Properties predicted by machine learning for possibly hypothetical materials.

Compound & Space group & Case & Method & Remark & Result \\
\hline
In$_{5}$As$_{3}$P$_{2}$ & #36 & $\mathrm{In_{As}}$ & ML-r2SCAN with HSE06 band edges & further charges may be stable & transition level ε(0/+) measured from the VBM 0.44 eV \\
MnGa$_{2}$Ge & #136 & - & ML-r²SCAN & - & bulk modulus K 84 GPa \\
interface between V (110) and Li$_{2}$CO$_{3}$ (001) (zabuyelite structure) & - & - & ML-r2SCAN+rVV10 with HSE06 band edges & - & Φ$_{Bn}$ 2.58 eV \\
Sc$_{3}$PaC$_{4}$ & #123 & - & ML-r2SCAN+rVV10 & - & bulk modulus K 172 GPa \\
P-4m2 InGaSb2(100) [zincblende (110)] on F-43m GaP(110) & - & - & ML-r2SCAN+rVV10 with HSE06 band edges & - & VBM of InGaSb$_{2}$ relative to GaP 0.76 eV \\
a-Si$_{0.63}$Al$_{0.37}$O$_{x}$N$_{y}$ (N/(N+O) = 0.12) & - & - & ML-r²SCAN & a learned potential made the glass & predicted energy gap including band tails 3.97 eV \\
Rb2BiSnO6 & Fm-3m & (311) surface & ML-r²SCAN & - & E$_{surf}$ 0.67 J m-2 \\
Lu$_{2}$Sc$_{2}$MnS$_{7}$ & #12 & $\mathrm{Fe_{Lu}}$, growth conditions giving the lowest defect formation energy & ML-r2SCAN+rVV10 with HSE06 band edges & further charges may be stable & formation energy ΔE$_{f}$ with the Fermi level at the center of the bandgap 0.79 eV \\
monolayer GaTe on Co(10-10) & - & - & ML-r2SCAN+rVV10 with HSE06 band edges & this method failed a lab check & Φ$_{Bn}$ 0.61 eV \\
film of hexagonal Pd$_{2}$Si (11-21) on orthorhombic Zn$_{2}$SnO$_{4}$ (001) [spinel (100)] & - & - & ML-r2SCAN+rVV10 with HSE06 band edges & this method failed a lab check & Φ$_{Bn}$ 0.30 eV \\
amorphous SiO$_{2}$–HfO$_{2}$ dielectric stack incorporating a layer of Ta–Nb–O with cation fractions of 75% Ta and 25% Nb & - & - & ML-r²SCAN & a learned potential made the glass; this method failed a lab check; the HfO2 is largely crystalline & ΔVt -0.207 V \\
Al8In3Ga4Sb15 & P21 & - & ML-r²SCAN & - & mean linear CTE at 300 K 5.9 10⁻⁶/K \\
CaHf$_{2}$N$_{3}$ & #8 & - & ML-PBEsol with spin–orbit coupling & - & resistivity ρ at 300 K 25.7 μΩ·cm \\
In$_{0.4375}$Ga$_{0.5625}$As$_{0.1875}$P$_{0.8125}$–In$_{0.25}$Al$_{0.3125}$Ga$_{0.4375}$As heterointerface on InP(001) & - & - & ML-HSE06 with spin–orbit coupling & this method failed a lab check & CBM of In$_{0.25}$Al$_{0.3125}$Ga$_{0.4375}$As relative to In$_{0.4375}$Ga$_{0.5625}$As$_{0.1875}$P$_{0.8125}$ -0.01 eV \\
film of fcc Ac (111) on tetragonal CdZnTe$_{2}$ (001) [zincblende (100)], coincidence cell 4 & - & - & ML-r2SCAN+rVV10 with HSE06 band edges & this method failed a lab check & Φ$_{Bn}$ 0.42 eV \\
a-In$_{0.88}$Y$_{0.12}$O$_{x}$N$_{y}$ (N/(N+O) = 0.29) & - & - & ML-r2SCAN with HSE06's shift & a learned potential made the glass; this method failed a lab check & predicted Tauc band gap 1.85 eV \\
Sn$_{3}$Ge$_{2}$Se$_{10}$ & #217 & - & ML-r2SCAN+rVV10 & - & modulus of elasticity in shear 11.2 GPa \\
Cd$_{6}$In$_{6}$Te$_{21}$Ir$_{4}$Se$_{6}$ & #9 & - & ML-r2SCAN+rVV10 & - & bulk modulus K 37.4 GPa \\
CdZnGa$_{3}$As$_{3}$S$_{2}$ & #31 & - & ML-r²SCAN & - & modulus of elasticity in shear 36.8 GPa \\
PdBi$_{2}$–AlN (10-10) interface & - & - & ML-r2SCAN with HSE06 band edges & this method failed a lab check & Φ$_{Bn}$ 2.95 eV \\
CaMo3Te3 & P63/m & (12-30) surface & ML-r2SCAN+rVV10 & - & WF 3.72 eV \\
In$_{2}$O(AsO$_{4}$) & #2 & - & ML-r²SCAN & - & electron effective mass 0.46 m_0 \\
CaNdCo$_{2}$ & #160 & - & ML-r²SCAN & - & resistivity ρ at 300 K 43.3 μΩ·cm \\
GeSb4Se8 & F-43m & - & ML-r2SCAN and r2SCAN+rVV10 & - & static dielectric constant 27.8 \\